Properties predicted by machine learning (not first-principles results):

La2O2S(01-11)/CaSc2O4(100) interface
functional: ML-r²SCAN+rVV10 with HSE06 band edges
valence offset (film less substrate): 0.49 eV

PtAg3V2Ho3Rb (space group P4/n), (001) face
functional: ML-r2SCAN
work function: 1.71 eV

non-crystalline Hf0.62Zr0.25La0.13O1.94
functional: ML-r²SCAN+rVV10
remark: a learned potential made the glass
density: 8.02 g/cm³

Cu(100)/Nd2O2Te(103) interface
functional: ML-r²SCAN+rVV10 with HSE06 band edges
remark: this method failed a lab check; 4f levels left out
electron barrier: 0.89 eV

Ga4Cu2S7F (space group Pmma)
functional: ML-r2SCAN
bulk modulus: 67 GPa

non-crystalline Sb0.76As0.16Sn0.08
functional: ML-r²SCAN+rVV10
remark: a learned potential made the glass
formation energy: 0.10 eV/atom

non-crystalline Si0.95Sr0.05 (mass density 2.781 g cm⁻³)
functional: ML-r²SCAN+rVV10
remark: a learned potential made the glass
formation energy: 0.21 eV/atom

P4/nmm WO3(001) on I4/mmm Rb2CaH4(001)
functional: ML-r²SCAN+rVV10 with HSE06 band edges
valence offset (film less substrate): -1.78 eV

non-crystalline silicon boron oxynitride (B/(Si+B) = 0.07, N/(N+O) = 0.9)
functional: ML-r²SCAN with HSE06's shift
remark: a learned potential made the glass; this method failed a lab check
estimated Tauc gap: 4.52 eV

Gd2O3 (space group C2/m), O on Gd's site
functional: ML-HSE06
remark: further charges may be stable
transition level above valence band (0/-1): 1.61 eV

ML arsenene supported on Au(100)
functional: ML-r²SCAN+rVV10 with HSE06 band edges
remark: this method failed a lab check
electron barrier: 0.73 eV

MnVB2 (space group Amm2), (111) face
functional: ML-RPBE
adsorption energy of H by RPBE: -0.48 eV